However they are worded, all statements below give machine-learned estimates of the named method's results, not calculations or measurements. Some random noise has been added.

Result for the Os(0001)/β-gallia-type Ga2O3(100) junction incorporating Al at a coverage of 0.19 ML (remark: not checked against measurements), ML-predicted r2SCAN level, film-substrate work of separation (including relaxation, with the impurity remaining on the surface where it is more stable): 0.96 J/m2.
The ML-predicted HSE06 prediction for the binding energy of one Ni atom in an interstitial position adjacent to one W atom in an interstitial position in rutile SnO2 (remark: all defects neutral) is 0.2 eV.
For the pair stabilization energy (energy saved by combining two neutral defects into a neutral complex) of SiGe (F-43m) containing one Mg atom in place of a host Si atom and one Nb atom in an interstitial position as nearest neighbours, ML-predicted HSE06 yields about 1.8 eV.
For a monovacancy with three C and one Mg substituted in its first shell in silicon, we find the ML-predicted HSE06 total neutral-cluster binding energy to be 4.1 eV.
[ML-predicted HSE06] The defect binding energy (pair and separate parts all uncharged, positive means bound) for the vanadium-on-Ge substitution and Y at a site normally held by Ge in adjacent positions in the Ge lattice is 2.4 eV.
The ML-predicted r2SCAN+rVV10 functional places the relaxed adhesion energy (work per area to split the interface, minimized over which surface keeps the impurity) for a layer of Ta(110) on a substrate of molybdenum disilicide-type WSi2(101) with C at an areal density of 13.6 nm^-2 sandwiched between them (remark: this method has passed no lab check, and failed one on pairs that react) at about 2.2 J/m2.
Modelling the 1NN complex of vanadium substituting for Ge with Ba occupying one Ge site in SiGe with ML-predicted HSE06, one finds that the neutral-state binding energy is 2.2 eV.
The binding energy (cost of moving the two defects far apart, all species neutral) obtained with ML-predicted HSE06 for substitutional N on the O site next to a single Zn atom replacing Ga in β-Ga2O3 is 1.12 eV.
If ML-predicted HSE06 is used for the Se-on-O substitution in the first coordination shell of one Li atom in place of a host Si atom in Si2N2O (remark: all defects neutral), the resulting pairwise binding energy is 2.7 eV.
